AgGa11Sn in C2/m, #12 / ML-r2SCAN / interband ε2 (0.75 eV) 148
Pd7PtSi16 in Fm-3m / ML-r2SCAN / interband ε2 (0.75 eV) 25.6
Ti4Sn3 in I-43d, #220 / ML-r2SCAN / interband ε2 (0.75 eV) 43.2
YInBi in I4/mmm / ML-r²SCAN+rVV10 / interband ε2 (0.75 eV) 39.1
Ti4BiSb2As2 in C2/m, #12 / ML-r²SCAN+rVV10 / interband ε2 (0.75 eV) 32.2
Mg2Cu5Sb in Pbam, #55 / ML-r2SCAN / interband ε2 (0.75 eV) 57
NiCu3Sb2 in Immm, #71 / ML-r2SCAN / interband ε2 (0.75 eV) 50.3
Ho2Sc2ZnIn2Bi2Sb4 in P2/m, #10 / ML-r²SCAN+rVV10 / interband ε2 (0.75 eV) 22.9
NaSr9Al8Co29Si14 in P3m1, #156 / ML-r2SCAN / interband ε2 (0.75 eV) 29.5
Pd2AuZn4 in I4/mmm, #139 / ML-r2SCAN / interband ε2 (0.75 eV) 53
CaBiSe2 in R3m, #160 / ML-r²SCAN+rVV10 / interband ε2 (0.75 eV) 4.13
YTa2O2 in Fddd, #70 / ML-r2SCAN / interband ε2 (0.75 eV) 19.4
Ca2Co4Ge3As in P4mm, #99 / ML-r2SCAN / interband ε2 (0.75 eV) 28.2
Y5TiRu6 in Immm, #71 / ML-r2SCAN / interband ε2 (0.75 eV) 17.8
LaRuBeB2 in I-4m2, #119 / ML-r2SCAN / interband ε2 (0.75 eV) 23.5
Ca2YFe6P6 in I4/mmm / ML-r2SCAN / interband ε2 (0.75 eV) 32.9
MnAlFeSi4Pd in P-4m2, #115 / ML-r2SCAN / interband ε2 (0.75 eV) 22.7
Y2AlCu6Si in R-3m, #166 / ML-r2SCAN / interband ε2 (0.75 eV) 64
Sc5Zn4Sb in P4/mmm / ML-r2SCAN / interband ε2 (0.75 eV) 25.6
Nb4Cu2TeS12 in F-43m, #216 / ML-r²SCAN+rVV10 / interband ε2 (0.75 eV) 11.0
CoIr2Ga3 in P4/mmm, #123 / ML-r2SCAN / interband ε2 (0.75 eV) 26.8
ScPd2Ga2 in I4/mmm / ML-r2SCAN / interband ε2 (0.75 eV) 45.8
YPtBN in P4/nmm, #129 / ML-r2SCAN / interband ε2 (0.75 eV) 9.7
Ag3In2SbTe6 in P-3m1 / ML-r2SCAN / interband ε2 (0.75 eV) 13.4